Neural-network predictions for possibly hypothetical materials:

Compound, Space group, Case, Theory, Remark, Result
1L Bi2Se3/Pd(111), -, -, ML-r2SCAN+rVV10 with HSE06 band edges, this method failed a lab check, barrier height ΦBn -0.49 eV
BiSbSe3, Pnma, "S_Bi defect, in the growth that favours it most", ML-r2SCAN+rVV10 with HSE06 band edges, further charges may be stable, defect formation energy with EF halfway between the VBM and CBM 1.00 eV
Rh4Sn5Mg4Sm3, P4/mmm, (113) surface plane, ML-r2SCAN meta-GGA, -, electron work function 3.88 eV
MgZnS2, P3m1, Zn on Mg's site, ML-DD-RSH-CAM, further charges may be stable, trap level Et − Ev (+/0) 0.47 eV
Cd3TeO5, P21/c, "interstitial Te diffusion, ion charge: 2, path: the easiest", ML-r2SCAN on a learned potential's paths, -, diffusion barrier 0.69 eV
non-crystalline Hf0.77La0.23O1.212N0.448, -, -, ML-r2SCAN meta-GGA, a learned potential made the glass, DC dielectric constant 23.2
HfCu2Ge, Pmmn, -, ML-r2SCAN meta-GGA, -, compression modulus 149 GPa
Al(001) on a Mo2N(001) substrate, -, -, ML-r2SCAN+rVV10, this method failed a lab check, separation work 2.88 J/m2
Ag2Y2Te3S, P21, (10-1) surface plane, ML-r2SCAN meta-GGA, -, surface energy 0.38 J/m2
Fe2NiO4, Fd-3m, -, ML-r2SCAN+U, without LO-TO splitting, ω_max(Γ) 659 cm-1
PbCs2O3, Cmcm, (001) surface plane, ML-r2SCAN meta-GGA, -, surface energy 0.34 J/m2
amorphous SiO2/HfO2 interface modified by an oxide layer of 75 at.% N and 25 at.% Ho on a cation basis, -, -, ML-r2SCAN meta-GGA, a learned potential made the glass; this method failed a lab check; the HfO2 is largely crystalline, ΔVth -0.709 V